Estimates for ideal, clean interfaces

Compound & Theory & Interface separation energy [J m-2] \\
\hline
NaCl-type LiI(100)/hexagonal SrAgP(10-10) stack & surrogate r2SCAN+rVV10 & 0.5 \\